ML estimates for possibly hypothetical materials (not simulated directly)

We ran ML-r2SCAN+rVV10 on C13H18F3ZrO4 (space group P21) and found that its hole mass is 15.2 m_e.
When Ti₂K₃Br₉ (space group #4) is calculated with ML-r2SCAN+U+rVV10, the hole mass is 10.4 m_e.
We ran ML-r2SCAN+U on CsMnSn3O8 (space group P321) and found that its hole mass is 7.8 m_e.
When Li3YN2 (space group P-3m1) is calculated with ML-r²SCAN, the hole mass is 0.84 m_e.